Surrogate-model predictions

With ML-estimated r²SCAN+rVV10, we obtain for Fd-3m YRh2(100) on P63mc ZnO(10-10) (remark: this method failed a lab check: work of separation) a work of separation of 2.7 J/m². Calculations on a TaP (001)/Cr₅B₃ (001) stack with ML-estimated r²SCAN+rVV10 yield a work of separation of 5.5 J/m². With ML-estimated r²SCAN+rVV10, we obtain for a WN (0001)/K₂Pt (111) stack (remark: this method failed a lab check: work of separation) a work of separation of 1.5 J/m². Calculations on a ZrIr₃ (110)/RhSi (110) stack with ML-estimated r²SCAN+rVV10 yield a work of separation of 4.6 J/m².